Surrogate-model predictions for known or invented materials

TlCuMnS2 (I-4m2) by ML-r2SCAN → average LTC at room temperature excluding isotope scattering, from r2SCAN Boltzmann transport calculations 0.77 W/mK
AgNbS3 (Cmc21) by ML-r²SCAN+rVV10 → average LTC at room temperature excluding isotope scattering, from r2SCAN Boltzmann transport calculations 2.82 W/mK